{"compound": "glassy Si0.96Y0.04O1.697N0.189", "method": "ML-HSE06", "remark": "a learned potential made the glass", "predicted energy gap including band tails [eV]": 5.13}